Estimates for ideal, clean interfaces

Formula & Theory & Remark & Ideal work of separation [J m-2] \\
\hline
film of Cu (110) [Fm-3m] on V3Si (100) [Pm-3n] & ML-estimated r2SCAN+rVV10 & - & 3.77 \\
I41/a HfGeO4(001) on P2/c MgWO4(010) & ML-estimated r2SCAN+rVV10 & - & 1.57 \\
film of Fe3Al (110) [Fm-3m] on AlInP2 (100) [P-4m2] [zincblende (110)] & ML-estimated r2SCAN+rVV10 & this method failed a lab check: work of separation & 2.27 \\
film of Na2S5 (011) [Pnma] on KLaO2 (10-14) [R-3m] & ML-estimated r2SCAN+rVV10 & - & 0.46 \\